Estimates, from a fitted model

# ML-estimated bulk modulus [GPa]; ML-estimated formation enthalpy [eV/atom]; ML-estimated coefficient of thermal conductivity [W/(cm K)]; ML-estimated volume per atom [Å³ per atom]; ML-estimated highest zone-centre phonon frequency [cm⁻¹]
Zr$_{4}$C | 116, -0.48, 0.121, 19.75, 540
Rh$_{0.2}$Ir$_{0.8}$Te$_{1.8}$ | 105, -0.35, 0.075, 23.0, 210
SSn2Te | 35.4, -0.39, 0.0081, 28.0, 220
CuF (copper(I) fluoride) | 62, -1.20, 0.0226, 13.38, 280
CuNbMo | 203, -0.03, 0.352, 15.14, 280
LuLaSiSb$_{2}$As$_{3}$ | 67, -0.81, 0.080, 23.8, 350
Pr$_{0.01}$Li$_{3}$B$_{2}$In$_{0.99}$O$_{6}$ | 80, -2.45, 0.0341, 9.82, 1300
Na6Ag3Cd3As5 | 36.9, -0.39, 0.0100, 22.9, 230